crystal; symmetry; case; theory; result
Ba2Ca6La2As3N3O14; P-1; neutral Ca vacancy, Ca-rich; ML-r2SCAN; formation energy 6.5 eV
ZnO (0001)/YCo3 interface; -; -; ML-r2SCAN; interface energy -3.8 J/m²
Al2Se2S; C2/m, No. 12; -; ML-HSE06; predicted band gap 2.8 eV
AlSb (110)/V2C interface; -; -; ML-r2SCAN; interface energy 1.5 J/m²